Y₃Zn₂In₄ in C2/m | ML-r2SCAN | elastic constant C12 46 GPa